Machine-learning estimates, not calculations

## zinc-blende ZnS (space group F-43m), Mg_Zn-Mn_i complex
surrogate HSE06 results
remark: shallow levels aren't counted
transition level above valence band (0/-1): 3.24 eV

## CuAu-I ordered InGaAs2 (space group P-4m2), Si_Ga-Zn_In pair, an ordered alloy
surrogate HSE06 results
Fermi-level-dependent binding energy at mid-gap: 0.29 eV

## TiO2 (space group P42/mnm), interstitially diffusing Mn with charge +3, rutile
ML-predicted HSE06 results
hopping barrier for long-range diffusion: 0.9 eV

## ZrSiO4 (space group I41/amd), Cd_Si-Li_Si pair
surrogate HSE06 results
remark: shallow levels aren't counted
location of ε(-2/-3) above the valence band edge: 2.37 eV